film of NiB on O-terminated diamond(001) | ML-r2SCAN with HSE06 band edges (remark: this method failed a lab check) | barrier height Φ_Bp 2.21 eV